Predictions of a model fitted to DFT (not first-principles results)

Cs2KIn3Te4S2 (space group P4/nmm, no. 129) | ML-r²SCAN | polaron binding energy for electrons: 24 meV
MnPtTeO6 (space group P-31c, no. 163) | ML-r²SCAN | polaron binding energy for electrons: 127 meV